Machine-learning estimates for materials that may not exist

formula & space group & theory & remark & estimated band gap [eV] \\
\hline
Mg$_4$GeB$_4$Se$_2$S$_6$ & No. 2 & ML-HSE06 & - & 2.33 \\
K2Er2Al2TeO10 & P21/c & ML-HSE06 & 4f levels left out & 4.83 \\
SrNb$_2$Bi$_6$O$_{15}$ & No. 161 & ML-HSE06 & - & 3.68 \\
kesterite Ag$_2$ZnSnTe$_4$ & - & ML-HSE06 & - & 0.88 \\
LiNiTi(PO$_4$)$_2$ & No. 11 & ML-HSE06 & - & 2.75 \\
WZn(SBN)$_4$ & No. 82 & ML-HSE06 & - & 1.62 \\
Zn9Ga6SnS19 & C2 & ML-DD-r2SCANH with spin-orbit coupling & - & 2.43 \\
YRuSbO$_6$ & No. 102 & ML-HSE06 & - & 2.32 \\
Ti$_5$Ru$_2$O$_2$ & No. 72 & ML-HSE06 & - & 0.00 \\
C12H17NO4S & P21 & ML-HSE06 & - & 5.29 \\
La$_2$Gd$_6$URe$_2$O$_{20}$ & No. 36 & ML-HSE06 & - & 1.47 \\
CuMoTeO6 & P-31c & ML-HSE06 & - & 0.06 \\
SiLa$_4$O$_8$ & No. 82 & ML-HSE06 & - & 5.67 \\
RbPaBr6 & R-3m & ML-DD-r2SCANH with spin-orbit coupling & - & 4.48 \\
Sr$_2$Mg$_2$Zn$_2$Ge$_4$Te$_7$O$_7$ & No. 1 & ML-HSE06 & - & 1.79 \\
Cs3NdMo3O12 & Pnma & ML-HSE06 & 4f levels left out & 5.54 \\
BaMnBe3BiO7 & Ama2 & ML-GW (G₀W₀@r2SCAN) & - & 3.39 \\
CuAgTeF & No. 129 & ML-G0W0 with spin-orbit coupling & - & 0.33 \\
C22H20N2O18U2 & P-1 & ML-HSE06 & - & 3.60 \\
Al3Te3S & I4132 & ML-HSE06 & - & 0.30 \\
Zr4GaPN2 & C2221 & ML-HSE06 & - & 0.00 \\
AuInMoS$_4$ & No. 14 & ML-DD-r2SCANH with spin-orbit coupling & - & 1.49 \\
BaTa$_2$Se$_6$ & No. 162 & ML-GW (G₀W₀@r2SCAN) & - & 1.63 \\
Y$_2$W$_2$O$_9$ & No. 14 & ML-HSE06 & - & 4.57 \\
Mg2TaPt3Ge3 & Cc & ML-HSE06 & - & 0.00 \\
In$_2$OPF & No. 73 & ML-HSE06 & - & 1.11 \\
Ni$_8$Ag$_3$Au$_{21}$ & No. 129 & ML-HSE06 & - & 0.00 \\
Sr2SeS3 & P2/c & ML-HSE06 & - & 1.91 \\
GdTeO$_4$F & No. 12 & ML-HSE06 & - & 4.86 \\
AgCdBeGaS$_4$ & No. 7 & ML-HSE06 & - & 3.04 \\
Y$_4$Zn$_3$Bi$_2$Te$_2$As$_7$ & No. 156 & ML-HSE06 & - & 0.00 \\
CsPaAs$_2$ & No. 164 & ML-HSE06 & - & 1.62 \\